Formula & Symmetry & Theory & Debye-averaged speed of sound [km/s] \\
\hline
ErHF & R-3m, No. 166 & ML-r2SCAN+rVV10 & 2.4 \\
ordered CaSe0.75S0.25 & Pm-3m, No. 221 & ML-r2SCAN & 3.7 \\
Sr13Cu2 & P-1, No. 2 & ML-r2SCAN & 1.8 \\
LiBe4SbO7 & P63mc & ML-r2SCAN & 6.2 \\
BaRhPdSn2 & P4/nmm & ML-r2SCAN & 2.1 \\
MnAg3Au4 & I4/mmm, No. 139 & ML-r2SCAN & 1.6 \\
Sc5TlFe4Cu2O22 & P-1, No. 2 & ML-r2SCAN & 3.9 \\
LaNiScN3 & P21/m & ML-r2SCAN & 4.0 \\